Machine-learning estimates, not calculations

Crystal	Case	Method	Remark	Result
cuprite Cu2O	complex of Ga in place of one Cu atom and a Na atom occupying a Cu site	ML-HSE06	shallow levels aren't counted	depth of the +1/0 level below the CBM 0.7 eV
m-ZrO2	nearest-neighbor pair of an extra, interstitial O atom and F replacing an O atom	estimated HSE06	shallow levels aren't counted	distance of the +2/+1 level below the conduction band 4.48 eV
hafnon (HfSiO4)	V_Hf-V_O complex	ML-HSE06	shallow levels aren't counted	transition level below conduction band (0/-2) 5.46 eV
cubic BN	Sr_B-Zn_B complex	estimated HSE06	shallow levels aren't counted	-1/-2 transition level relative to the CBM (downward) 2.94 eV